At the ML-r2SCAN level, the (01-111) facet of CoVCa8H2N8 (space group R-3m, #166) shows an ionization potential of 2.64 eV. At the ML-r2SCAN+rVV10 level, the (110) surface of TlO (space group I4/mcm) shows an ionization potential of 4.97 eV. At the ML-r2SCAN+U+rVV10 level, the (1-10) facet of Mo2V2O11 (space group P-1, #2) shows an ionization potential of 8.36 eV. According to ML-r2SCAN+rVV10, the (13-1) surface of AgAu2In3O6 (space group C2/m) has an ionization potential of 5.41 eV.